Estimated by a model fitted to DFT

Formula  Symmetry  Case  Theory  Remark  Result
monoclinic ZrO2  P21/c  C on O's site next to a vacancy of Zr  ML-estimated HSE  shallow levels aren't counted  transition level ε(+4/+2) measured from the VBM 2.08 eV
monoclinic HfO2  P21/c  In on Hf's site next to interstitial C  ML-predicted HSE  shallow levels aren't counted  transition level ε(−3/−4) measured from the VBM 5.52 eV
4H-SiC  P63mc  vacancy of C next to interstitial Fe  ML-predicted HSE  shallow levels aren't counted  transition level ε(0/−1) measured from the VBM 2.45 eV